ML estimates for materials that may not exist (not first-principles results):

Within ML-DFT-r2SCAN, In12 La2 Ni7 (space group No. 174) is found to have an interband imaginary permittivity ε″ at 1 eV of 38. Within ML-DFT-r2SCAN, Sr2CaZn2Ge9O (space group R-3m) is found to have an interband imaginary permittivity ε″ at 1 eV of 4.8. Ga1 Hf2 Ti1 (space group No. 123) was studied in ML-DFT-r2SCAN, where its interband imaginary permittivity ε″ at 1 eV equals 48. Nb6 Ta1 W3 (space group No. 11) was studied in ML-DFT-r2SCAN, where its interband imaginary permittivity ε″ at 1 eV equals 24. Ge4 Se1 Sn5 (space group No. 12) was studied in ML-DFT-r2SCAN, where its interband imaginary permittivity ε″ at 1 eV equals 22. Ca4 Ga3 Pd1 (space group No. 25) was studied in ML-DFT-r2SCAN, where its interband imaginary permittivity ε″ at 1 eV equals 28. Within ML-DFT-r2SCAN, Hf3ZrAu4 (space group C2/m) is found to have an interband imaginary permittivity ε″ at 1 eV of 29. Within ML-DFT-r2SCAN, Ag11 Mg1 W1 (space group No. 12) is found to have an interband imaginary permittivity ε″ at 1 eV of 48. Ag5 Al3 Ga4 In6 (space group No. 11) was studied in ML-DFT-r2SCAN, where its interband imaginary permittivity ε″ at 1 eV equals 76. Ag1 Ca1 Ga2 Zn1 (space group No. 44) was studied in ML-DFT-r2SCAN, where its interband imaginary permittivity ε″ at 1 eV equals 18. La3 Ni4 P1 (space group No. 25) was studied in ML-DFT-r2SCAN, where its interband imaginary permittivity ε″ at 1 eV equals 33. Pd8Ni2Te (space group Immm) was studied in ML-DFT-r2SCAN, where its interband imaginary permittivity ε″ at 1 eV equals 52. Within ML-DFT-r2SCAN, Ga4 La1 (space group No. 74) is found to have an interband imaginary permittivity ε″ at 1 eV of 67. Mn2Ga3Fe17Ni4 (space group P4/mmm) was studied in ML-DFT-r2SCAN, where its interband imaginary permittivity ε″ at 1 eV equals 35. Within ML-r2SCAN+rVV10, Ca1 P1 Zr1 (space group No. 6) is found to have an interband imaginary permittivity ε″ at 1 eV of 15. Within ML-DFT-r2SCAN, La1 Sc6 Y2 Zn12 Zr3 (space group No. 123) is found to have an interband imaginary permittivity ε″ at 1 eV of 19. Within ML-DFT-r2SCAN, S2 Ti2 Tl1 (space group No. 139) is found to have an interband imaginary permittivity ε″ at 1 eV of 18. Within ML-DFT-r2SCAN, Ca1 Pd5 Sc1 (space group No. 123) is found to have an interband imaginary permittivity ε″ at 1 eV of 14. Within ML-DFT-r2SCAN, Al1 Ti3 V2 (space group No. 189) is found to have an interband imaginary permittivity ε″ at 1 eV of 35. O2 Pb1 Zr2 (space group No. 139) was studied in ML-DFT-r2SCAN, where its interband imaginary permittivity ε″ at 1 eV equals 13. Hf6Ta2Zn11In2Ag8 (space group P4/mmm) was studied in ML-DFT-r2SCAN, where its interband imaginary permittivity ε″ at 1 eV equals 39. Ga2 Mn2 Ti1 (space group No. 12) was studied in ML-DFT-r2SCAN, where its interband imaginary permittivity ε″ at 1 eV equals 34. AgTl8Te6 (space group R-3) was studied in ML-DFT-r2SCAN, where its interband imaginary permittivity ε″ at 1 eV equals 7. Within ML-DFT-r2SCAN, Cu3 Si2 Y1 (space group No. 12) is found to have an interband imaginary permittivity ε″ at 1 eV of 30. Within ML-DFT-r2SCAN, As1 Ga1 Mo2 (space group No. 123) is found to have an interband imaginary permittivity ε″ at 1 eV of 33. Ir8 Pd2 V1 (space group No. 12) was studied in ML-DFT-r2SCAN, where its interband imaginary permittivity ε″ at 1 eV equals 95. Fe1 Ir2 Ni7 W1 (space group No. 131) was studied in ML-DFT-r2SCAN, where its interband imaginary permittivity ε″ at 1 eV equals 65. Within ML-DFT-r2SCAN, Au3 Cu1 Sc4 (space group No. 123) is found to have an interband imaginary permittivity ε″ at 1 eV of 13. Ca2BaIr (space group Cmcm) was studied in ML-r2SCAN+rVV10, where its interband imaginary permittivity ε″ at 1 eV equals 21. Within ML-DFT-r2SCAN, Ru3 W1 (space group No. 59) is found to have an interband imaginary permittivity ε″ at 1 eV of 51. Ge1 Sc1 Sn2 (space group No. 62) was studied in ML-DFT-r2SCAN, where its interband imaginary permittivity ε″ at 1 eV equals 56. Within ML-DFT-r2SCAN, Cu8 Sn1 (space group No. 139) is found to have an interband imaginary permittivity ε″ at 1 eV of 17.